Estimates for ideal, clean interfaces

ML-predicted r²SCAN+rVV10 predicts that P-3m1 La2O3(0001) on Amm2 BaTiO3(100) has a work of separation of 1.58 J/m².

ML-predicted r²SCAN+rVV10 predicts that C2/m Ca3V2O8(201) on R-3c Ga2O3(01-12) has a work of separation of 1.19 J/m².

ML-predicted r²SCAN+rVV10 gives the Ti2O(0001)/TiC(100) interface a work of separation of 4.17 J/m².

ML-predicted r²SCAN+rVV10 gives the BaPd(010)/TaON(11-1) interface (remark: this method failed a lab check: work of separation) a work of separation of 1.08 J/m².

ML-predicted r²SCAN+rVV10 predicts that the PbSe(110)/LaOS(201) interface has a work of separation of 0.71 J/m².

ML-predicted r²SCAN+rVV10 predicts that the Sr(0001)/GaSb(110) interface (remark: this method failed a lab check: work of separation) has a work of separation of 1.45 J/m².

ML-predicted r²SCAN+rVV10 predicts that the NiMnSb(111)/ScB2(11-20) interface has a work of separation of 3.42 J/m².

ML-predicted r²SCAN+rVV10 predicts that the Sb(0001)/MgSiN2(100) (β-NaFeO2 type) interface (remark: this method failed its lab check) has a work of separation of 0.77 J/m².